Neural-network predictions for known or invented materials:

* Sc3AgBa (space group I4/mcm): ML-r2SCAN meta-GGA cohesive energy with spin-orbit coupling 3.41 eV/atom
* Ca1 Rh8 Sr7 Zn48 (space group P-3m1): ML-r2SCAN meta-GGA interband ε2 (1.25 eV) 35.4
* CoSi(100) [P2_13]/MoS2(0001) [R3m] interface: ML-r2SCAN+rVV10 interface dipole -0.19 eV
* Rb2ScLuO4 (space group P-3m1): ML-r2SCAN meta-GGA hole mass (along c) 6.1 m_e